Approximate values from a learned model for materials that may not exist (not first-principles results)

With ML-r2SCAN+rVV10, we obtain for chalcopyrite MgSnP<sub>2</sub> a mean linear thermal expansion at 300 K of 4.2 ppm/K.
Calculations on the β-AlGaO<sub>3</sub>/β-AlIn<sub>0.25</sub>Ga<sub>0.75</sub>O<sub>3</sub> heterojunction, (010) orientation, at the in-plane lattice constant of β-Al<sub>0.25</sub>Ga<sub>1.75</sub>O<sub>3</sub> with an ML model of a dielectric-dependent hybrid + spin-orbit coupling (remark: this method failed a lab check) yield an electron barrier from the first layer into the second of -0.50 eV.
With ML-HSE06 hybrid DFT, we obtain for Pd<sub>2</sub>Pt (space group Cmcm, orthorhombic) an estimated band gap of 0.00 eV.
Calculations on a Ca<sub>5</sub>Si<sub>3</sub> contact to β-Ga<sub>2</sub>O<sub>3</sub>(001) with ML-r2SCAN with HSE06 band edges (remark: this method failed a lab check) yield an electron barrier of 0.01 eV.